{"formula": "CuAu (101) in contact with Ti-terminated CaTiO₃ (010)", "xc": "ML-r²SCAN+rVV10", "remark": "this method failed a lab check", "work of separation [J/m²]": 1.0}
{"formula": "Re(0001) on MoO3(100) (molybdite structure)", "xc": "ML-r²SCAN+rVV10", "remark": "this method failed a lab check", "work of separation [J/m²]": 1.5}